Surrogate-model predictions

We ran ML-r²SCAN+rVV10 on a film of orthorhombic Y3Ge5(010) on cubic Fe(110) and found that its work per unit area to separate the interface into two free surfaces is 2.91 J/m².
When a film of t-ZrO2(100) on rhombohedral GeTe(11-20) is calculated with ML-r²SCAN+rVV10, the work per unit area to separate the interface into two free surfaces is 0.66 J/m².
We ran ML-r²SCAN+rVV10 on a film of normal spinel MgIn2S4(100) on monoclinic BiO2(100) and found that its work per unit area to separate the interface into two free surfaces is 1.04 J/m².
When a film of hexagonal Ti3Se4(10-10) on B2 SmRh(100) is calculated with ML-r²SCAN+rVV10, the work per unit area to separate the interface into two free surfaces is 2.36 J/m².